Surrogate-model predictions

BaAg5 (10-10)/Ti2N (110) by estimated r2SCAN+rVV10 → work of separation 2.73 J/m²
BaAg5 (0001)/V2AlC (0001) by estimated r2SCAN+rVV10 → work of separation 3.08 J/m²
Y5Si3 (0001)/Y5Ge3 (0001) by estimated r2SCAN+rVV10 → work of separation 2.7 J/m²
Nb21S8 (110)/CuAl2 (101) by estimated r2SCAN+rVV10 → work of separation 3.94 J/m²
YCu5 (11-21)/Rh (110) by estimated r2SCAN+rVV10 → work of separation 3.99 J/m²
R-3m Bi2GeTe4(0001) on P21/m PbTi3O7(100) by estimated r2SCAN+rVV10 → work of separation 0.28 J/m²
TaP (001)/Ti3Al (10-10) by estimated r2SCAN+rVV10 → work of separation 4.65 J/m²
LiPb (10-11)/RhTe (10-11) by estimated r2SCAN+rVV10 → work of separation 1.76 J/m²
Ti3Al (20-21)/ZrH2 (101) by estimated r2SCAN+rVV10 → work of separation 2.82 J/m²
WP2 (111)/TaN (10-10) (P-6m2) by estimated r2SCAN+rVV10 → work of separation 1.89 J/m²
Fm-3m Cu(111) on P42/mnm GeO2(100) by estimated r2SCAN+rVV10 (remark: this method failed a lab check: work of separation) → work of separation 0.69 J/m²
ZrSi2 (001)/CaMg2Bi2 (10-11) by estimated r2SCAN+rVV10 (remark: this method failed a lab check: work of separation) → work of separation 0.87 J/m²
Hf5Si3 (0001)/Cu2HgSiSe4 (010) by estimated r2SCAN+rVV10 (remark: this method failed a lab check: work of separation) → work of separation 2.56 J/m²
YH2 (111)/CaAgAs (0001) by estimated r2SCAN+rVV10 (remark: this method failed a lab check: work of separation) → work of separation 0.68 J/m²
Ba (110) on 4H-type SiC (10−10) by estimated r2SCAN+rVV10 (remark: this method failed its lab check) → work of separation 2.31 J/m²
Fm-3m YSe(100) on Pnma ZrPtGe(001) by estimated r2SCAN+rVV10 → work of separation 2.12 J/m²
Nb3Te (100)/SrSn2As2 (0001) by estimated r2SCAN+rVV10 → work of separation 1.94 J/m²
I4/mmm WSi2(110) on Pm-3m LaMg(110) by estimated r2SCAN+rVV10 → work of separation 2.77 J/m²
rhombohedral MoS2 (0001)/Bi2TeO5 (100) by estimated r2SCAN+rVV10 → work of separation 0.35 J/m²
Zr3O (11-23)/LiZn (100) by estimated r2SCAN+rVV10 → work of separation 2.43 J/m²
Ho (10-11)/Nb3Sn (111) by estimated r2SCAN+rVV10 → work of separation 3.11 J/m²
Mo2B (211)/LiAlSi (110) by estimated r2SCAN+rVV10 (remark: this method failed a lab check: work of separation) → work of separation 2.87 J/m²
R-3m Ti5Al2C3(0001) on Pm-3m RbHgF3(110) by estimated r2SCAN+rVV10 (remark: this method failed a lab check: work of separation) → work of separation 4.84 J/m²
NbC (100)/Cu3NbSe4 (100) by estimated r2SCAN+rVV10 (remark: this method failed a lab check: work of separation) → work of separation 1.02 J/m²